Predictions of a model fitted to DFT.

Compound	Theory	Remark	WF_eff [eV]
crystalline HfSn in contact with amorphous Al₂O₃	ML-r2SCAN	a learned potential made the glass; this method failed a lab check	3.9
Ti₃In in contact with amorphous ZrO₂, interfacial oxygen 4.5 nm⁻²	ML-r2SCAN	a learned potential made the glass; this method failed a lab check	3.7
Y3Fe on amorphous SiO2	ML-r2SCAN	a learned potential made the glass; this method failed a lab check	3.2
Pt₃Sc in contact with amorphous Al₂O₃	ML-r2SCAN	a learned potential made the glass; this method failed a lab check	4.7
crystalline TaWN₂ in contact with amorphous ZrO₂	ML-r2SCAN	a learned potential made the glass; this method failed a lab check	4.4
largely disordered Mg₃Nb in contact with amorphous HfSiO₄, interfacial oxygen 7 nm⁻²	ML-r2SCAN	a learned potential made the glass; this method failed a lab check	3.6
In₃Mg in contact with amorphous HfO₂	ML-r2SCAN	a learned potential made the glass; this method failed a lab check	3.5
NiBa on amorphous SiO2	ML-r2SCAN	a learned potential made the glass; this method failed a lab check	2.8